Output of a DFT surrogate for materials that may not exist (not simulated directly).

monoclinic W2YCsO8 [C2/c], W(O) defect | ML-r²SCAN with HSE06 band edges (remark: further charges may be stable) | acceptor ionization energy (0/-) 4.07 eV
monoclinic HgAg2GeSe2S2 [C2], Al(Ge) defect | ML-DFT-HSE06 (remark: further charges may be stable) | acceptor ionization energy (0/-) 0.04 eV
cubic Sr3AsCl3 [Pm-3m], Cl(i) defect | ML-r²SCAN+rVV10 with HSE06 band edges (remark: further charges may be stable) | acceptor ionization energy (0/-) 0.52 eV
hexagonal copper(I) aluminate (CuAlO2) [P63/mmc], F(O) defect | ML-DFT-HSE06 (remark: further charges may be stable) | acceptor ionization energy (0/-) 3.34 eV
Hf2GeSe3S3 [Fmm2], Se on Hf's site | ML-r²SCAN+rVV10 with HSE06 band edges (remark: further charges may be stable) | acceptor ionization energy (0/-) 1.09 eV
β-calcium tetraborate, N(O) defect | ML-r²SCAN with HSE06 band edges (remark: further charges may be stable) | acceptor ionization energy (0/-) 2.50 eV
cubic zirconium oxide sulfide, Ga(Zr) defect | ML-r²SCAN with HSE06 band edges (remark: further charges may be stable) | acceptor ionization energy (0/-) 0.61 eV
rhombohedral Au3TiCaK3O6 [R3], Ca(Ti) defect | ML-DFT-HSE06 (remark: further charges may be stable) | acceptor ionization energy (0/-) 0.56 eV
SbGeS [P21/c], S vacancy | ML-DFT-HSE06 (remark: further charges may be stable) | acceptor ionization energy (0/-) 0.84 eV
orthorhombic Be2Te7I6 [Pnnm], Se(I) defect | ML-r²SCAN+rVV10 with HSE06 band edges (remark: further charges may be stable) | acceptor ionization energy (0/-) 0.42 eV
orthorhombic LaBaBS7 [Pbam], Rb(Ba) defect | ML-r²SCAN+rVV10 with HSE06 band edges (remark: further charges may be stable) | acceptor ionization energy (0/-) 0.48 eV
hexagonal bismuth(III) telluride (Bi2Te3) [P63mc], V(Te) defect | ML-DD-RSH-CAM (remark: further charges may be stable) | acceptor ionization energy (0/-) 0.72 eV
tetragonal ordered InAs0.5P0.5 [P-4m2], Si(P) defect | ML-r²SCAN+rVV10 with HSE06 band edges (remark: further charges may be stable) | acceptor ionization energy (0/-) 0.04 eV
orthorhombic Y2CaS4 [Cmcm], N(S) defect | ML-r²SCAN+rVV10 with HSE06 band edges (remark: further charges may be stable) | acceptor ionization energy (0/-) 0.46 eV
tetragonal InRhSiS4 [I-4], In(Si) defect | ML-r²SCAN with HSE06 band edges (remark: further charges may be stable) | acceptor ionization energy (0/-) 0.57 eV
cubic ordered Ge0.125Si0.875 [P-43m], Al(Ge) defect | ML-DFT-HSE06 (remark: further charges may be stable) | acceptor ionization energy (0/-) 0.03 eV